Estimates, from a fitted model

# ML-estimated lattice constant c [nm]; ML-estimated average volume per atom [Å³/atom]
Zn₀.₂₅Mg₀.₇₅Ag₀.₉₆₅Ni₀.₀₀₅Sb₀.₉₉ (I4̄c2, #120): 0.852 22.2
Ru₀.₄Os₀.₆ (P6₃/mmc, #194): 0.580 13.81
Dy₃Ir₃Ga₂Ge (P6̄2m, #189): 0.4841 18.73
FeCuSbF (P4/nmm, #129): 0.882 15.37
Li₂CdO₂ (I4/mmm, #139): 0.861 10.39
EuPdSn3 (I4mm): 1.104 25.0
Cr₄Te₃O₄ (I4/mmm, #139): 1.067 16.05
DyTiSb (I4/mmm, #139): 1.275 23.2
BiTeAs (P4/nmm, #129): 1.674 29.1
BaBr₀.₉₈I₀.₀₂F (P4/nmm, #129): 0.782 25.4
CaSn2P2 (I4/mmm): 2.076 24.1
SrTm₂PtO₅ (P4/mbm, #127): 0.579 13.12
rhombohedral dysprosium oxide fluoride: 1.798 13.13
ErFe₄Al (P6/mmm, #191): 0.4086 14.56
ordered Si₀.₇₅Ge₀.₂₅Te (R3m, #160): 1.122 27.5
Te₀.₂₅S₀.₇₅ (P3₁21, #152): 0.549 25.7
Zr₀.₂₅V₀.₇₅O₂ (P6/mmm, #191): 0.595 11.40
AlCu₅I₂ (I4/mmm, #139): 1.596 19.95
LaCuPb (P6̄2m, #189): 0.719 25.3
Pb₂MnRuO₆ (I4/mcm, #140): 0.985 12.32
Lu₀.₇Sc₀.₃GaO₃ (P6₃cm, #185): 1.112 11.76
GdPt2Ga (P63/mmc): 0.807 18.67
HoNi6Ge6 (P6/mmm): 0.809 13.85
MnNi₂ (P6₃/mmc, #194): 0.4819 11.85
Pr₂Pd₂Sn (P4₂/mnm, #136): 0.3963 23.4
BaCaGe (P6̄2m, #189): 0.926 33.2
Sr₃CdIr₀.₉W₀.₁O₆ (R3̄c, #167): 1.145 14.22
DyIn₃(LuO₃)₄ (R32, #155): 1.283 13.56
TiNiF6 (R-3): 1.393 12.71
Ce₂Al₄NiO₂ (I4/mmm, #139): 1.528 16.62
NdSiSn (I41/amd): 1.383 23.8
LaPtPb (P6̄2m, #189): 0.4461 24.4